compound	symmetry	theory	remark	predicted band gap [eV]
RbZn(SO₄)Cl	P2₁/c	an ML model of an optimally tuned hybrid with spin-orbit coupling	-	8.78
Ag2GaTlTe4	P1	ML-HSE06	-	0.70
Ag₂NiAlF₇	Imma	ML-HSE06	-	3.86
La₄NiSb₅	Pmm2	ML-HSE06	-	0.00
AlMo₂(BO₃)₃	P3̄c1	ML-HSE06	-	3.96
K₂ZnInAs₅	C2/m	ML-G0W0 with spin-orbit coupling	-	1.42
cubic trisodium bismuthide	-	ML-HSE06	-	0.29
Cs₂Al₂Sb₂O₇	P3̄m1	ML-GW (G₀W₀@HSE06)	-	6.30
Si12H8INaN2	P-1	ML-HSE06	-	2.24
CsSrCr₂F₉	P2₁/c	ML-HSE06	-	5.55
LiPdCrSe₃	Cmcm	ML-HSE06	-	0.00
Ca2VF8	C2/m	ML-HSE06	-	3.47
OsIn₂SnN₄	Pmn2₁	ML-HSE06	-	0.14
CoNb2F12	P-1	ML-HSE06	-	4.30
Tb₃₀MgN₃₀S	R3̄	ML-HSE06	4f levels left out	0.94
BaIn₂Se₂	R3̄m	ML-HSE06	-	1.19